{"formula": "RaZnCr2O8", "sg": "R-3", "xc": "ML-DFT (r2SCAN)", "CBM effective mass [m₀]": 6.2}
{"formula": "Al₀.₃₁₂₅Ga₀.₆₈₇₅As/AlAs₀.₆₈₇₅P₀.₃₁₂₅, (110) orientation, at the in-plane lattice constant of GaAs₀.₅P₀.₅", "xc": "ML-HSE06+SOC", "remark": "this method failed a lab check", "Ec(AlAs₀.₆₈₇₅P₀.₃₁₂₅) - Ec(Al₀.₃₁₂₅Ga₀.₆₈₇₅As) [eV]": -0.39}
{"formula": "Ga₄Rh₅Mg₂", "sg": "Fmmm, orthorhombic", "xc": "ML-DFT (r2SCAN)", "ħω_p [eV]": 3.92}
{"formula": "W", "sg": "Pm3̄n, cubic", "case": "single platinum impurity atom", "xc": "ML-DFT (r2SCAN)", "solution energy relative to the elemental solute [eV]": -0.06}
{"formula": "Ag alloyed with Sn (T = 900 K)", "xc": "ML-DFT (r2SCAN)", "intergranular segregation free energy [eV]": -0.13}
{"formula": "Mn3Ag on amorphous Al2O3", "xc": "ML-DFT (r2SCAN)", "remark": "a learned potential made the glass; this method failed a lab check", "effective work function [eV]": 4.10}
{"formula": "Mo₃TiB₈(011) surface", "sg": "P2₁/m, monoclinic", "xc": "ML-DFT (r2SCAN)", "r²SCAN adsorption energy of O [eV]": -1.59}
{"formula": "MnYCsTe₃", "sg": "Cmcm, orthorhombic", "xc": "ML-r²SCAN+rVV10", "remark": "without LO-TO splitting", "ω_max(Γ) [cm-1]": 211}
{"formula": "Zr₉Hf₃C₈O₄", "sg": "Immm, orthorhombic", "xc": "ML-hybrid DFT (HSE06)", "estimated band gap Eg [eV]": 0.00}
{"formula": "C₁₀H₄Cl₆N₂", "sg": "C2/c, monoclinic", "xc": "ML-r²SCAN+rVV10", "remark": "without LO-TO splitting", "ω_max(Γ) [cm-1]": 2929}
{"formula": "glassy Ni₅₀B₄₁C₉", "xc": "ML-DFT (r2SCAN)", "remark": "a learned potential made the glass", "ΔE_form [eV atom⁻¹]": -0.01}
{"formula": "Pd(001)/Ta-ended TaB₂(0001)", "xc": "ML-r²SCAN+rVV10", "remark": "this method failed a lab check", "work of interfacial separation per unit area [J m-2]": 5.69}